Surrogate-model predictions

According to ML-r2SCAN+rVV10, cubic BaNbO₃(110)/rhombohedral Al₂O₃(0001) (remark: this method failed a lab check: work of separation) has a work of separation of 1.91 J/m².